Ge3O8Ta in P2_1/m
functional: ML-DFT-r2SCAN
static dielectric constant ε0: 19.8

Hf4NNb4O24Ta3 in Pnnm
functional: ML-r2SCAN+U and HSE06
static dielectric constant ε0: 23.2

Sr2Ti3O8 in C2/m
functional: ML-r2SCANh
static dielectric constant ε0: 51.7

As2InK2Na in Ibam
functional: ML-DFT-HSE06
static dielectric constant ε0: 12.0

CaGeO5Zr in C2/c
functional: ML-DFT-r2SCAN
static dielectric constant ε0: 24.7

NaMnAs in P4/nmm
functional: ML-r2SCAN+rVV10 and HSE06
static dielectric constant ε0: 11.9

As2BaSn2 in P-3
functional: ML-DFT-r2SCAN
static dielectric constant ε0: 20.2

Ca2IP in R-3m
functional: ML-DFT-r2SCAN
static dielectric constant ε0: 11.6

Al15NO51P10Sr in Ccc2
functional: ML-DFT-r2SCAN
static dielectric constant ε0: 6.19

BaP2Zn2 in I4/mmm
functional: ML-DFT-r2SCAN
static dielectric constant ε0: 28.0

Cs3GaIn3Sb5 in P4mm
functional: ML-r2SCANh
static dielectric constant ε0: 13.5

LaGaMoO6 in P21/m
functional: ML-DFT-r2SCAN
static dielectric constant ε0: 22.9

H6Na2Pt in Fm-3m
functional: ML-DFT-r2SCAN
static dielectric constant ε0: 6.53

SrMg2Co4PbF16 in P21
functional: ML-r2SCAN+U and HSE06
static dielectric constant ε0: 10.1

CsCuFe2Se4 in P2
functional: ML-r2SCAN+rVV10
static dielectric constant ε0: 10.8

AlCr3Hg2Se8 in R-3m
functional: ML-r2SCAN and PBEsol+U
static dielectric constant ε0: 18.0

O8Sn2Te3 in C2/m
functional: ML-r2SCAN+U and PBEsol+U
static dielectric constant ε0: 22.0

CaMg2Sb2 in P4/nmm
functional: ML-r2SCAN and r2SCAN+rVV10
static dielectric constant ε0: 19.1

Ni4TiGeO8 in F-43m
functional: ML-r2SCAN+U and HSE06
static dielectric constant ε0: 9.3

AsScSe4 in Imm2
functional: ML-r2SCAN and r2SCAN+rVV10
static dielectric constant ε0: 12.2

MnAsP5 in C2/m
functional: ML-DFT-r2SCAN
static dielectric constant ε0: 20.6

Ag6CsRbS2Se2 in P-3m1
functional: ML-r2SCAN and r2SCAN+rVV10
static dielectric constant ε0: 8.6

BaGa2Lu4O12 in Pbcn
functional: ML-DFT-r2SCAN
static dielectric constant ε0: 15.3

Ba2(O2)2·H2O in Fmm2
functional: ML-r2SCAN and HSE06
static dielectric constant ε0: 10.8

Li2SiTe4Zn in I-4
functional: ML-r2SCAN+rVV10
static dielectric constant ε0: 8.5

As2MnO7Zn in P2_1/c
functional: ML-r2SCAN+U, with HSE06's ε∞
static dielectric constant ε0: 9.3

BaO8SnV2 in C2/m
functional: ML-DFT-r2SCAN
static dielectric constant ε0: 10.6

CaCu2HgO6Sr2 in P4/mmm
functional: ML-r2SCAN and HSE06
static dielectric constant ε0: 12.3

Be3SiO5 in P63
functional: ML-DFT-r2SCAN
static dielectric constant ε0: 6.21

Ge3K2O8 in P4bm
functional: ML-r2SCAN+U and HSE06
static dielectric constant ε0: 7.4

Al5Ga3O16Sr4 in R32
functional: ML-DFT-HSE06
static dielectric constant ε0: 9.4

C4H7N7O4 in P4_2/nnm
functional: ML-DFT-r2SCAN
static dielectric constant ε0: 4.45